ML-r2SCAN gives the (11-20) face of rhombohedral Rb3Ge2As4Au15 (R3m, no. 160) a surface energy of 0.50 J/m².

ML-HSE06 with spin-orbit coupling where it matters, averaged at 300 K, over all directions gives SrZnAsF (P4/nmm) a mean hole mass in HSE06 of 0.49 mₑ.

ML-r2SCAN+rVV10 predicts that the rock salt-structured vanadium carbide (110)/CuZn(110) interface (remark: this method failed a lab check) has a work of separation of 3.42 J/m².

ML-r2SCAN predicts that rhombohedral Sr3CdO4 (R-3m, no. 166) has an electronic permittivity by r2SCAN of 3.90.

ML-r2SCAN gives tetragonal Ga5CeGe (P4/mmm, no. 123) a plasma frequency of 4.82 eV.

an ML model of the study of adsorption in HSE06+D4 (starting from r2SCAN+rVV10's structures) predicts that the (1 0 0) face of orthorhombic TiSnO4 (Cmmm, no. 65) has an adsorption energy of CO by HSE06+D4 of -0.66 eV.

ML-HSE06 predicts that silicon magnesium oxide glass (Si0.75Mg0.25O1.75) (remark: a learned potential made the glass) has an estimated gap with tail states of 5.60 eV.

ML-r2SCAN with HSE06's shift gives aluminum titanium lanthanum oxide glass (Al0.75Ti0.17La0.08O1.585) (remark: a learned potential made the glass; this method failed a lab check) an estimated Tauc gap of 4.49 eV.

ML-r2SCAN+rVV10 predicts that Fd-3m Ge(111) on Cmcm SrSn(001), fit 2 (remark: this method failed a lab check) has a work of separation of 1.43 J/m².

ML-r2SCAN gives cubic TlTaF6 (Ia-3, no. 206) a mean electron mass of 6.2 electron masses.

ML-r2SCAN+rVV10 gives Fm-3m TiN(100) on F-43m ZnSe(111)B, fit 3 (remark: this method failed a lab check) a work of separation of 1.02 J/m².

ML-r2SCAN+rVV10 with HSE06 band edges gives 1L-TiS3/nickel(111) (remark: this method failed a lab check) an electron barrier of 0.19 eV.